# Machine-learning estimates for materials that may not exist (not simulated directly)

AgCl3 [Pm-3n, No. 223] | ML-r²SCAN | plasmonic quality −ε1/ε2 at 633 nm 2.97
film of cubic LaCd(110) on cubic Fe(111) | ML-r2SCAN+rVV10 | contact potential -0.62 eV
CrGeO6Ru [P42nm, No. 102], at 300 K | ML-r2SCAN+U | frequency below which heat is carried (90%) 214 cm-1
Ca2Ni2RhSi2 [Pmma, No. 51] | ML-r²SCAN | states at the Fermi level 0.446 per eV per atom